ML-DFT (r2SCAN) gives CaZr2Co4 (space group P1) an imaginary part of the dielectric constant due to interband transitions at 1.25 eV of 33.3.
ML-DFT (r2SCAN) gives Tb₃NiRh₂Sn₃ (space group P6̄2m) an imaginary part of the dielectric constant due to interband transitions at 1.25 eV of 25.2.
ML-DFT (r2SCAN) predicts that TaMoPt2 (space group P4/mmm) has an imaginary part of the dielectric constant due to interband transitions at 1.25 eV of 36.6.
ML-DFT (r2SCAN) gives NdNi₂₈As₆ (space group I4/m) an imaginary part of the dielectric constant due to interband transitions at 1.25 eV of 36.3.